Approximate values from a learned model for real and hypothetical materials:

Formula	Space group	System	Functional	Remark	Result
elemental chromium	Im-3m	Nb at infinite dilution	ML-r2SCAN	-	heat of solution from its element 0.77 eV
Ag2Ba2SeSF2	P4mm	-	ML-r2SCAN	-	formation energy -2.29 eV/atom
NiVMn2Ta8	R3	-	ML-r2SCAN	-	formation energy -0.03 eV/atom
I4/mcm CuAl2(211) on Pnna BiNbO4(010)	-	-	ML-r2SCAN+rVV10 with HSE06 band edges	this method failed a lab check	electron barrier 1.16 eV
CaZrO3/LaAlO3 on K0.5Ag0.5SbO3(001)	-	-	an ML model of a dielectric-dependent hybrid + spin-orbit coupling	this method failed a lab check	electron barrier from the first layer into the second -0.28 eV
YbZn3	P2/c	-	ML-r2SCAN	-	plasma frequency 3.80 eV
Sr2Ba2Sb2Se	I-4m2	-	ML-HSE06	-	predicted band gap 1.36 eV
Sn2MnF11	C2	-	ML-r2SCAN+U	-	shear modulus 27.0 GPa
In0.25Ga0.75As0.125Sb0.875/In0.8125Ga0.1875As on InP(001)	-	-	ML-HSE06 + spin-orbit coupling	this method failed a lab check	electron barrier from the first layer into the second -0.77 eV
HfIn on amorphous Al2O3	-	-	ML-r2SCAN	a learned potential made the glass; this method failed a lab check	effective work function 3.96 eV
SnTeO4F2	P21/c	-	ML-r2SCAN+rVV10	-	formation energy -1.70 eV/atom
Zr2Rb3LiS6	P-1	-	ML-r2SCAN+rVV10	-	formation energy -1.73 eV/atom